Estimates for ideal, clean interfaces

compound, method, remark, result
Pm-3m BaSnO3(100) on P63/mmc Sc2O2S(0001), ML-estimated r²SCAN+rVV10, -, ideal work of separation (W_sep) 1.6 J m⁻²
Ni₅Ge₃ (110)/HfIr₃ (111) interface, ML-estimated r²SCAN+rVV10, -, ideal work of separation (W_sep) 3.8 J m⁻²
SrMoO₄ (001)/Cs₂S₃ (010) interface, ML-estimated r²SCAN+rVV10, -, ideal work of separation (W_sep) 0.29 J m⁻²
P4/mmm CuAu(101) on Pm-3m SrHg(100), ML-estimated r²SCAN+rVV10, -, ideal work of separation (W_sep) 2.19 J m⁻²
P63mc BeO(11-20) on P-3m1 BaMg2Bi2(0001), ML-estimated r²SCAN+rVV10, -, ideal work of separation (W_sep) 0.48 J m⁻²
Cmcm TiSi2(010) on Fm-3m VN(100), ML-estimated r²SCAN+rVV10, -, ideal work of separation (W_sep) 2.49 J m⁻²
MnAl (201)/Nb₃Pt (100) interface, ML-estimated r²SCAN+rVV10, -, ideal work of separation (W_sep) 3.91 J m⁻²
V₃Ge (110)/CuSe₂ (001) interface, ML-estimated r²SCAN+rVV10, -, ideal work of separation (W_sep) 4.74 J m⁻²
P-3m1 PtSe2(0001) on P4/mmm MnIr(110), ML-estimated r²SCAN+rVV10, -, ideal work of separation (W_sep) 1.82 J m⁻²
AgCd₂GaS₄ (100)/Mg₃NF₃ (100) interface, ML-estimated r²SCAN+rVV10, -, ideal work of separation (W_sep) 0.62 J m⁻²
CuAu (101)/Ti₃AlC (100) interface, ML-estimated r²SCAN+rVV10, -, ideal work of separation (W_sep) 3.03 J m⁻²
Ir (001) in contact with N-terminated TaN (101̄2) (tungsten carbide type), ML-estimated r²SCAN+rVV10, "this method has passed no lab check, and failed one on pairs that react", separation work 3.18 J m⁻²
W₂B (101)/Cu₂CdSiTe₄ (110) interface, ML-estimated r²SCAN+rVV10, this method failed a lab check: work of separation, ideal work of separation (W_sep) 2.41 J m⁻²
Os (101̄1)/SnNb₂O₆ (100) interface, ML-estimated r²SCAN+rVV10, this method failed a lab check: work of separation, ideal work of separation (W_sep) 1.51 J m⁻²
Pt₂Si (101)/Ba₂CaWO₆ (110) interface, ML-estimated r²SCAN+rVV10, this method failed a lab check: work of separation, ideal work of separation (W_sep) 1.34 J m⁻²
F-43m BeS(110) on Fm-3m Rb2O(110), ML-estimated r²SCAN+rVV10, -, ideal work of separation (W_sep) 1.22 J m⁻²
P42/n Zr3Si(100) on Fm-3m Co(100), ML-estimated r²SCAN+rVV10, -, ideal work of separation (W_sep) 4.11 J m⁻²
VB (010)/Ni₃P (110) interface, ML-estimated r²SCAN+rVV10, -, ideal work of separation (W_sep) 5.09 J m⁻²
CuZn(110) on LiYF4(101) (scheelite structure), ML-estimated r²SCAN+rVV10, this method failed a lab check: a work of adhesion's change between two substrates, separation work 0.38 J m⁻²
Ti₂N (110)/Na₂PtO₂ (011) interface, ML-estimated r²SCAN+rVV10, this method failed a lab check: work of separation, ideal work of separation (W_sep) 1.61 J m⁻²
YbHg (100)/MoN (101̄0) interface, ML-estimated r²SCAN+rVV10, -, ideal work of separation (W_sep) 2.86 J m⁻²
HfGe₂ (021)/body-centered cubic W (110) interface, ML-estimated r²SCAN+rVV10, -, ideal work of separation (W_sep) 3.85 J m⁻²
CaIn₂P₂ (0001)/rhombohedral Al₂O₃ (0001) interface, ML-estimated r²SCAN+rVV10, -, ideal work of separation (W_sep) 0.91 J m⁻²
DyH₂ (111)/PtS₂ (0001) interface, ML-estimated r²SCAN+rVV10, this method failed a lab check: work of separation, ideal work of separation (W_sep) 1.95 J m⁻²
Pm-3m HoHg(100) on Pm-3m AuZn(100), ML-estimated r²SCAN+rVV10, -, ideal work of separation (W_sep) 3.17 J m⁻²
Zr (101̄1)/Tm (101̄0) interface, ML-estimated r²SCAN+rVV10, -, ideal work of separation (W_sep) 2.75 J m⁻²
PtGeSe (100)/AgGaS₂ (101) interface, ML-estimated r²SCAN+rVV10, -, ideal work of separation (W_sep) 0.93 J m⁻²
RuO₂ (110)/YCuS₂ (100) interface, ML-estimated r²SCAN+rVV10, this method failed a lab check: work of separation, ideal work of separation (W_sep) 2.01 J m⁻²
ZnO₂H₂ (001)/ZnAl₂S₄ (100) interface, ML-estimated r²SCAN+rVV10, -, ideal work of separation (W_sep) 1.52 J m⁻²
LiGa (110)/CsAu (110) interface, ML-estimated r²SCAN+rVV10, this method failed a lab check: work of separation, ideal work of separation (W_sep) 0.83 J m⁻²
Mg (0001)/PrAlO₃ (011̄2) interface, ML-estimated r²SCAN+rVV10, this method failed a lab check: work of separation, ideal work of separation (W_sep) 0.99 J m⁻²
SrHg (111)/Pd₂Si (112̄1) interface, ML-estimated r²SCAN+rVV10, -, ideal work of separation (W_sep) 1.91 J m⁻²